Estimated by a model fitted to DFT

Interstitial Li beside F substituting for O in monoclinic HfO2 was studied in ML-estimated HSE06, where its binding energy of the pair in charge state +2 equals -0.19 eV.